{"compound": "non-crystalline Te-As-Ge-S (27 at.% As, 13 at.% Ge and 11 at.% S, balance Te)", "method": "an ML model of a learned potential", "specific mass [g/cm³]": 4.92}
{"compound": "non-crystalline Se-S-Ge (32 at.% S and 24 at.% Ge, balance Se)", "method": "an ML model of a learned potential", "specific mass [g/cm³]": 3.23}
{"compound": "amorphous Si46La45Mg9 oxide", "method": "an ML model of a learned potential", "specific mass [g/cm³]": 4.48}
{"compound": "non-crystalline Te-Ge-Si-S-Sb (36 at.% Ge, 14 at.% Si, 9 at.% S and 3 at.% Sb, balance Te)", "method": "an ML model of a learned potential", "specific mass [g/cm³]": 4.61}
{"compound": "amorphous Sb16Si10Ge10Se64", "method": "an ML model of a learned potential", "specific mass [g/cm³]": 4.18}
{"compound": "non-crystalline Sr₂₄Si₂₀.₅O₃₆.₆N₁₈.₉", "method": "an ML model of a learned potential", "specific mass [g/cm³]": 3.83}
{"compound": "non-crystalline Sr-Ta-Si-O (cation ratio Sr:Ta:Si = 68:20:12)", "method": "an ML model of a learned potential", "specific mass [g/cm³]": 4.98}
{"compound": "non-crystalline Se-S-Ge-As (30 at.% S, 22 at.% Ge and 14 at.% As, balance Se)", "method": "an ML model of a learned potential", "specific mass [g/cm³]": 3.40}